Estimates, from a fitted model

For each compound: ML-estimated enthalpy of formation [eV/atom]; ML-estimated total thermal conductivity [W/m·K]
GdCr2 0.06 7.7
SiSb6Te11 -0.14 0.78
Al3RhBr12 -1.17 0.77
CeC -0.47 10.6
CaIr6 [Pm-3m] -0.16 52
CsZnF3 -2.86 2.01
LiNi6 -0.06 87
Lu4Pb -0.38 14.3
Yb2Sn10Ru3 -0.40 6.1
CdPdBr2Cl2 -0.85 0.89
BiN [P63mc] 0.39 10.1
Rb2TiF6 -3.44 1.65
SrSiF6 -3.81 2.68
SrP4H16N2O16 -1.58 1.09
BaH4S2Cl2 -1.09 1.05
Ta2Dy2O7Cl2 -3.29 2.27
Fe2PS2AsO12 -1.69 2.45
Co6Sn23 -0.09 20.9
KBrO2F2 -1.14 0.84
RuFeO4 -1.33 12.2
K2SnI4 -1.13 0.425
Mn7GeO12 -2.03 4.21
EuBr3 -2.03 1.14
CBr3 0.00 1.53